Machine-learning estimates, not calculations

{"compound": "rhombohedral AgScO2 (11-20) on tetragonal MgH2 (100)", "method": "estimated r2SCAN+rVV10", "work of separation [J/m²]": 1.1}